Estimates, from a fitted model

LiGaF4 [Fm-3m] shows an ML-estimated highest phonon frequency of around 559 cm⁻¹.
K3LaCl6 shows an ML-estimated melting point T_m of around 1200 K.
Al3Ga5O12 shows an ML-estimated room-temperature thermal conductivity of around 21.4 W/(m K).
K7VAs4 shows an ML-estimated room-temperature thermal conductivity of around 0.51 W/(m K).
Cs2(N3)I shows an ML-estimated volume per atom of around 29.8 Å³.
BiKTe2 shows an ML-estimated room-temperature thermal conductivity of around 0.56 W/(m K).
Sr4Mg4Ta2Zn2O15 shows an ML-estimated highest phonon frequency of around 775 cm⁻¹.
Ce3Fe2I2 shows an ML-estimated highest phonon frequency of around 236 cm⁻¹.